Estimated by a model fitted to DFT

tetragonal ZrSiO<sub>4</sub> (I4<sub>1</sub>/amd), Ga<sub>Zr</sub>-P<sub>Si</sub> associate by estimated HSE06 hybrid DFT (remark: shallow levels aren't counted) => transition level above valence band (+1/0) 0.38 eV
baddeleyite (ZrO<sub>2</sub>), As<sub>Zr</sub>-W<sub>Zr</sub> associate by ML-HSE06 hybrid DFT (remark: shallow levels aren't counted) => transition level above valence band (0/-1) 3.84 eV
α-quartz SiO<sub>2</sub> (P3<sub>2</sub>21), Mg<sub>Si</sub>-Zn<sub>Si</sub> associate by ML-predicted HSE06 hybrid DFT (remark: shallow levels aren't counted) => transition level above valence band (-3/-4) 4.87 eV
wurtzite GaN (P6<sub>3</sub>mc), In<sub>Ga</sub>-Na<sub>Ga</sub> associate by surrogate HSE06 hybrid DFT (remark: shallow levels aren't counted) => transition level above valence band (+1/0) 0.11 eV
diamond cubic Si (Fd-3m), Ag on Si's site next to interstitial N by ML-predicted HSE06 hybrid DFT (remark: shallow levels aren't counted) => transition level above valence band (0/-1) 0.78 eV
beta-Si<sub>3</sub>N<sub>4</sub>, O<sub>i</sub>-Si<sub>i</sub> associate by ML-HSE06 hybrid DFT (remark: shallow levels aren't counted) => transition level above valence band (0/-1) 4.56 eV
4H-SiC, Sn<sub>C</sub>-N<sub>i</sub> associate by ML-estimated HSE06 hybrid DFT (remark: shallow levels aren't counted) => transition level above valence band (+1/0) 1.58 eV
beta-Ga<sub>2</sub>O<sub>3</sub>, V<sub>Ga</sub>-Li<sub>i</sub> associate by ML-estimated HSE06 hybrid DFT (remark: shallow levels aren't counted) => transition level above valence band (+1/0) 1.19 eV
monoclinic HfO<sub>2</sub> (P2<sub>1</sub>/c), Fe<sub>i</sub>-H<sub>i</sub> associate by estimated HSE06 hybrid DFT (remark: shallow levels aren't counted) => transition level above valence band (0/-1) 4.21 eV
zinc-blende AlAs (F-43m), F<sub>As</sub>-Li<sub>i</sub> associate by estimated HSE06 hybrid DFT (remark: shallow levels aren't counted) => transition level above valence band (+1/-1) 1.39 eV
wurtzite ZnO (P63mc), vacancy of O next to interstitial Mn by ML-estimated HSE06 hybrid DFT (remark: shallow levels aren't counted) => transition level above valence band (+4/+3) 0.43 eV
monoclinic ZrHfO<sub>4</sub> (Pc), F<sub>O</sub>-Ga<sub>Zr</sub> associate, ordered alloy by ML-HSE06 hybrid DFT (remark: shallow levels aren't counted) => transition level above valence band (+1/0) 0.63 eV